Learned estimates of DFT results for possibly hypothetical materials (not calculations):

SrMnH9 (No. 194) was studied in ML-r²SCAN shifted to the HSE06 gap, where its birefringence (λ = 589 nm) equals 0.06.